Surrogate-model predictions for real and hypothetical materials (not first-principles results):

| formula | symmetry | functional | ρ0 × λ [×10⁻¹⁶ Ω m²] |
|---|---|---|---|
| Ca3Ga4Pd2 | C2/m, No. 12 | ML-r2SCAN meta-GGA | 18.3 |
| OSrZr3 | Pm-3m, No. 221 | ML-r2SCAN meta-GGA | 15.5 |
| SbScSe | I4/mmm, No. 139 | ML-r2SCAN+rVV10 | 25.7 |
| V2S3 | P-1 | ML-r2SCAN meta-GGA | 149 |